# Estimates from a network trained on simulations for known or invented materials

CoEuO3 perovskite; ML-DFT-r2SCAN; cohesive energy: 5.36 eV/atom
cubic LaSb(100)/fcc Pd(111) junction; ML-r2SCAN+rVV10; shortest distance across: 2.59 Å
tetragonal ordered NaI0.25Cl0.75 in I-42m, No. 121; ML-r2SCAN+rVV10 shifted to the HSE06 gap; onset of direct absorption at 10 per μm: 6.21 eV
trigonal AlCuIO6 in P-31c, No. 163; ML-DFT-r2SCAN; electron mass (along c): 9.2 m_e
Rh6PtBa in C2/m; ML-DFT-r2SCAN; Young's modulus: 154 GPa
La6Ta2Al6CrGe3 in P6/mmm; ML-DFT-r2SCAN; elastic constant (C13): 46 GPa
rhombohedral ScNaSe2 in R-3m, No. 166; ML-DFT-r2SCAN; mean phonon frequency: 155 cm-1
rhombohedral CuPd6Cr in R32, No. 155; ML-DFT-r2SCAN; resistivity times mean free path: 12.7 ×10⁻¹⁶ Ω m²